Estimated by a model fitted to DFT

surrogate HSE06 gives interstitial As in charge state +1 in LiTaO3 [R3c] (rhombohedral) a hopping barrier for long-range diffusion of 0.99 eV.